formula, method, remark, result
In0.4375Ga0.5625As0.6875P0.3125/GaSb on GaAs(001), ML-HSE06 + SOC, this method failed a lab check, E_v(In0.4375Ga0.5625As0.6875P0.3125) - E_v(GaSb) -1.13 eV
"Ag0.5K0.5NbO3/CaTi0.75Hf0.25O3 heterostructure, pseudomorphic on SrSnO3(001)", an ML model of a dielectric-dependent hybrid + SOC, this method failed a lab check, E_c(CaHf0.25Ti0.75O3) - E_c(K0.5Ag0.5NbO3) 0.76 eV